C$_{22}$H$_{28}$Br$_2$Pt$_4$O$_2$PdSe$_2$ (P$\bar{1}$) was studied in ML-r²SCAN+rVV10 shifted to the HSE06 gap, where its direct optical absorption onset E$_{onset}$ at 1 μm⁻¹ equals 3.00 eV.
Within ML-r²SCAN shifted to the HSE06 gap, SrY$_2$(TaO$_4$)$_2$F$_2$ (P2$_1$2$_1$2$_1$) is found to have a direct optical absorption onset E$_{onset}$ at 1 μm⁻¹ of 5.96 eV.